| formula | space group | functional | remark | result |
|---|---|---|---|---|
| Sc4Sn6B5Ru3 | #47 | ML-DFT-r2SCAN | - | bulk over shear modulus 1.73 |
| ZrOs2/InP(100) metal-semiconductor junction | - | ML-r2SCAN with HSE06 band edges | this method failed a lab check | hole barrier 1.10 eV |
| La3InSnGe2Ir2 | #11 | ML-DFT-r2SCAN | - | unscreened plasma energy of free electrons 2.85 eV |
| cubic NdB6(111) with a rhombohedral SrSn2As2(0001) overlayer | - | ML-r2SCAN+rVV10 | - | contact potential -0.29 eV |
| CuPd(110)/OsB2(110) (ruthenium diboride type) | - | ML-r2SCAN+rVV10 | this method failed a lab check | work of adhesion (at most twice the metal's surface energy) 3.81 J/m² |
| IrMn3Bi4 | #47 | ML-DFT-r2SCAN | - | magnetisation 0.658 T |
| Fe2GeS (110) surface | #122 | ML-DFT-r2SCAN | - | tensile surface stress averaged over directions 0.48 N/m |
| Ni13Hf3 | #38 | ML-DFT-r2SCAN | - | interband ε2 (1.25 eV) 41.9 |